Estimates, from a fitted model

ML-estimated volume per atom [Å³]:
Ce₅In₄Ag₂ | 28.3
K₂Y₂Fe₂TeO₁₀ | 13.20
DyNiAs₂ | 17.99
Nd2Ni7B3 | 12.39
NdCoSe2ClO6 | 15.51
Rb₃FeCl₆O₁₈ | 16.18
Cr2Cu3Si3O12 | 9.97
Pb₇IF₆ | 22.1
Pb₂₂F₁₄ (P2₁/c, No. 14) | 22.5
Nd4Y (P63/mmc) | 33.5
ReAs₂H₁₈C₆Cl₄ | 12.11
KH7C2Se2O4 (Pna21) | 12.53
Ho₄NiAs | 23.9
Zn₇Sb₈Ni₉ | 16.54
NiAuP | 14.07
AsH₂C₃S | 14.71